ML-r²SCAN+rVV10 predicts that tetragonal In1 N4 Ta1 Zn2 in I4̄2m has a conduction-band effective mass of 0.30 m_e. ML-r²SCAN gives trigonal Ni4 Ti2 V3 in P3̄m1 a bulk elastic modulus of 172 GPa. ML-HSE gives N substituting for Se in monoclinic Ge1 S1 Se1 in P2₁/c (remark: further charges may be stable) a (0/−) acceptor level above the valence band of 0.98 eV. ML-r²SCAN gives amorphous Fe72P17Si5B6 (remark: a learned potential made the glass) a mass density ρ_m of 6.92 g/cc. ML-HSE predicts that tetragonal Ba8 Hf4 In1 O24 Pr3 in P4/mmm (remark: 4f levels left out) has an estimated bandgap energy of 2.94 eV. ML-r²SCAN gives rhombohedral Al1 Ce8 Ni8 Zn7 in R3̄ a bulk elastic modulus of 77 GPa. ML-r²SCAN predicts that tetragonal Cu1 Mg3 Ni12 in P4/mmm has an estimated bandgap energy of 0.00 eV. ML-r²SCAN+U gives monoclinic Co1 La1 Na1 O6 W1 in P2₁ a hole effective mass m_p* of 6.7 m_e. ML-r²SCAN+rVV10 gives amorphous Sn39In37Ge14Hf10 oxide (remark: a learned potential made the glass) a Young modulus of 115 GPa. ML-HSE gives orthorhombic Ba3 S7 Th1 in Imm2 an estimated bandgap energy of 2.70 eV. ML-r²SCAN gives a neutral vacancy on the Mg sublattice in hexagonal La1 Mg1 Sn1 in P6₃mc (Mg-rich) a defect formation energy of 0.82 eV. ML-r²SCAN+rVV10 gives rhenium(0001) on top of hafnium carbide (001) (rock salt structure) (remark: this method failed a lab check) an ideal work of separation (W_sep) of 3.47 J/m². ML-r²SCAN+rVV10 gives a-LaAlOx (La:Al = 79:21) (remark: a learned potential made the glass) a mass density ρ_m of 5.78 g/cc. ML-r²SCAN with HSE06's shift predicts that a-Te₀.₇₆Se₀.₁₅Ge₀.₀₉ (remark: a learned potential made the glass; this method failed a lab check) has an estimated Tauc band gap of 0.63 eV. an ML model of a dielectric-dependent hybrid with spin–orbit coupling gives the strontium stannate/YₓBi₁₋ₓScO₃ (x = 0.5) heterojunction on SrHf₀.₇₅Ti₀.₂₅O₃(001) (remark: this method failed a lab check) a valence band offset E_v(first layer) − E_v(second layer) of -1.57 eV. an ML model of a dielectric-dependent hybrid with spin–orbit coupling predicts that the Sr₀.₅Ca₀.₅Zr₀.₇₅Hf₀.₂₅O₃/SrHfₓGe₁₋ₓO₃ (x = 0.5) heterojunction on KTaO₃(001) (remark: this method failed a lab check) has a valence band offset E_v(first layer) − E_v(second layer) of -0.08 eV.